Q: What does ML-r²SCAN+rVV10 give for HfRhSr2 in R3m?
A: The average interband dielectric loss factor ε″ over the 800–2500 nm band is 25.2.

Q: What does ML-r²SCAN give for MoZrSi in P-62m?
A: The average interband dielectric loss factor ε″ over the 800–2500 nm band is 32.4.

Task: estimate the ML-r²SCAN result for In7AuSr2 in P-4m2.
Answer: average interband dielectric loss factor ε″ over the 800–2500 nm band 28.9

Task: estimate the ML-r²SCAN result for AcBi4S6 in Cmcm.
Answer: average interband dielectric loss factor ε″ over the 800–2500 nm band 9.2

Q: What does ML-r²SCAN give for Ga2CuNi3 in P4/mmm?
A: The average interband dielectric loss factor ε″ over the 800–2500 nm band is 25.5.

Q: What does ML-r²SCAN give for NiV3Ti4 in Pmmm?
A: The average interband dielectric loss factor ε″ over the 800–2500 nm band is 43.4.

Q: What does ML-r²SCAN give for ZnMg2Sr3 in P4/mmm?
A: The average interband dielectric loss factor ε″ over the 800–2500 nm band is 19.8.

Q: What does ML-r²SCAN give for SrRhP2 in Imm2?
A: The average interband dielectric loss factor ε″ over the 800–2500 nm band is 12.5.

Q: What does ML-r²SCAN give for Al2Au8Sc in C2/m?
A: The average interband dielectric loss factor ε″ over the 800–2500 nm band is 49.1.

Task: estimate the ML-r²SCAN result for As4ZnSnC2 in P-6m2.
Answer: average interband dielectric loss factor ε″ over the 800–2500 nm band 11.3

Task: estimate the ML-r²SCAN+U result for Mg4Cu3BiO12 in Im-3.
Answer: average interband dielectric loss factor ε″ over the 800–2500 nm band 3.5

Task: estimate the ML-r²SCAN result for Al4Zn8La in I4/mmm.
Answer: average interband dielectric loss factor ε″ over the 800–2500 nm band 68.8